Machine-learning estimates, not calculations

formula; functional; remark; work of separation [J/m²]
cubic La(111) grown on AgGaS₂(101); surrogate r2SCAN+rVV10; this method failed a lab check: work of separation; 2.26
Al(111) on a Mo-terminated cubic perovskite-structured SrMoO₃(001) substrate; surrogate r2SCAN+rVV10; this method has passed no lab check, and failed one on pairs that react; 1.85
CsS(010) grown on NaNO₃(0001); surrogate r2SCAN+rVV10; -; 0.51
Y₃TaO₇(100) grown on TiPtGe(110); surrogate r2SCAN+rVV10; -; 1.93
YP(100) grown on K₂SiF₆(111); surrogate r2SCAN+rVV10; this method failed a lab check: work of separation; 0.21
NdAlO₃(11-20) grown on Ba₃SiO₅(001); surrogate r2SCAN+rVV10; -; 1.14
hexagonal MoS₂(0001) grown on InAs(111)A; surrogate r2SCAN+rVV10; -; 0.3
Pm-3m VRh3(111) on Pnma LaFeO3(110); surrogate r2SCAN+rVV10; this method failed a lab check: work of separation; 2
Pnma Ir2Si(010) on P63mc MgTe(11-20); surrogate r2SCAN+rVV10; this method failed a lab check: work of separation; 1.38
LaH₂(110) grown on Pt₂Ge₃(201); surrogate r2SCAN+rVV10; -; 1.83
hexagonal BN(0001) grown on Sc₂Se₃(001); surrogate r2SCAN+rVV10; -; 0.28
VN(100) grown on RbBr(100); surrogate r2SCAN+rVV10; this method failed a lab check: work of separation; 0.36
Fm-3m ScB12(100) on F-43m BN(100); surrogate r2SCAN+rVV10; this method failed a lab check: work of separation; 5.94
YSi(010) grown on Y₅Ge₃(10-10); surrogate r2SCAN+rVV10; -; 1.85
Immm Nb3B4(001) on I4/m Ta4N5(001); surrogate r2SCAN+rVV10; -; 3.34
MgO(100) grown on Sr₄As₂O(001); surrogate r2SCAN+rVV10; -; 0.56
Imm2 Cu2GeTe3(101) on P4/mmm CuAu(101); surrogate r2SCAN+rVV10; -; 1.42
Fm-3m TaN(100) on P42/mnm NiF2(100); surrogate r2SCAN+rVV10; this method failed a lab check: work of separation; 1.4
Ta₂Ni(211) grown on HfO₂(011) [Pbca]; surrogate r2SCAN+rVV10; this method failed a lab check: work of separation; 2.45
CaBr₂(110) grown on Ho₂O₂Se(0001); surrogate r2SCAN+rVV10; -; 0.27
InP(110) grown on ZnCl₂(010); surrogate r2SCAN+rVV10; -; 0.72
Nb(110) on MoO2(100) (tugarinovite structure); surrogate r2SCAN+rVV10; this method has passed no lab check, and failed one on pairs that react; 3.15
InS(010) grown on RbHoSe₂(11-20); surrogate r2SCAN+rVV10; -; 0.67
SrCaGe(001) grown on Tm₂O₂S(0001); surrogate r2SCAN+rVV10; -; 1.08